Machine-learning estimates, not calculations

surrogate HSE06 hybrid DFT run on ZrSiO4 (I41/amd), Re migration by the interstitial mechanism, zircon-type, charge +2 finished: migration barrier = 1.47 eV
ML-predicted r2SCAN meta-GGA run on fcc iridium (Fm-3m, cubic), Ir-vacancy-assisted migration of Ir-site Pt finished: migration barrier = 2.54 eV
estimated r2SCAN meta-GGA run on bulk 2H-tungsten disulfide (P63/mmc, hexagonal), Ge hopping between interstitial positions, neutral charge state finished: migration barrier = 1.13 eV
ML-HSE06 hybrid DFT run on rutile titanium dioxide (P42/mnm, tetragonal), Fe hopping between interstitial positions, 3+ charge state finished: migration barrier = 1.3 eV
ML-predicted r2SCAN meta-GGA run on ZnTe (F-43m), Fe migration by the vacancy mechanism, zinc-blende, on Zn's site, paired with a vacancy of Zn, charge -3 finished: migration barrier = 1.23 eV
surrogate HSE06 hybrid DFT run on rutile germanium dioxide (P42/mnm, tetragonal), Se hopping between interstitial positions, 2- charge state finished: migration barrier = 0.76 eV
ML-predicted r2SCAN meta-GGA run on θ-alumina (C2/m, monoclinic), C hopping between interstitial positions, 4+ charge state finished: migration barrier = 1.67 eV
estimated HSE06 hybrid DFT run on Ge (Fd-3m), P migration by the interstitial mechanism, diamond-cubic, charge 0 finished: migration barrier = 0.41 eV
ML-predicted r2SCAN meta-GGA run on zincblende cadmium telluride (F-43m, cubic), Pt hopping between interstitial positions, neutral charge state finished: migration barrier = 0.68 eV
ML-r2SCAN meta-GGA run on WC-type tantalum nitride (P-6m2, hexagonal), N-vacancy-assisted migration of N-site Sn finished: migration barrier = 5.44 eV
surrogate HSE06 hybrid DFT run on 4H-silicon carbide (P63mc, hexagonal), Si-vacancy-assisted migration of Si-site S, neutral charge state finished: migration barrier = 5.52 eV
ML-predicted HSE06 hybrid DFT run on zincblende indium phosphide (F-43m, cubic), N hopping between interstitial positions, 1- charge state finished: migration barrier = 1.64 eV
estimated r2SCAN meta-GGA run on ZnSe (F-43m), Cr migration by the interstitial mechanism, zinc-blende, charge +1 finished: migration barrier = 0.5 eV
ML-estimated HSE06 hybrid DFT run on wurtzite zinc oxide (P63mc, hexagonal), Zn-vacancy-assisted migration of Zn-site Zr, neutral charge state finished: migration barrier = 1.54 eV
estimated r2SCAN meta-GGA run on orthorhombic disilicon dinitride oxide (Cmc21, orthorhombic), N-vacancy-assisted migration of N-site C, 2+ charge state finished: migration barrier = 3.67 eV
ML-predicted r2SCAN meta-GGA run on bixbyite yttrium oxide (Ia-3, cubic), Cl hopping between interstitial positions, 3+ charge state finished: migration barrier = 1.9 eV
surrogate r2SCAN meta-GGA run on zincblende gallium antimonide (F-43m, cubic), Ga-vacancy-assisted migration of Ga-site Ba, 4- charge state finished: migration barrier = 2.26 eV
surrogate r2SCAN meta-GGA run on monoclinic hafnium oxide (P21/c, monoclinic), Pd hopping between interstitial positions, 2+ charge state finished: migration barrier = 3.73 eV
surrogate r2SCAN meta-GGA run on zincblende aluminum arsenide (F-43m, cubic), B hopping between interstitial positions, 3+ charge state finished: migration barrier = 0.79 eV
ML-estimated r2SCAN meta-GGA run on GaN (P63mc), Sc migration by the interstitial mechanism, wurtzite, charge +1 finished: migration barrier = 1.63 eV
ML-predicted r2SCAN meta-GGA run on diamond-cubic silicon (Fd-3m, cubic), Hf hopping between interstitial positions, 4+ charge state finished: migration barrier = 1.72 eV
ML-predicted r2SCAN meta-GGA run on rocksalt magnesium oxide (Fm-3m, cubic), Mg-vacancy-assisted migration of Mg-site La, 1- charge state finished: migration barrier = 2.93 eV
surrogate HSE06 hybrid DFT run on garnet YAG (Ia-3d, cubic), S hopping between interstitial positions, 2+ charge state finished: migration barrier = 1.3 eV
estimated HSE06 hybrid DFT run on rhombohedral yttrium oxyfluoride (R-3m, rhombohedral), W hopping between interstitial positions, 2+ charge state finished: migration barrier = 1.8 eV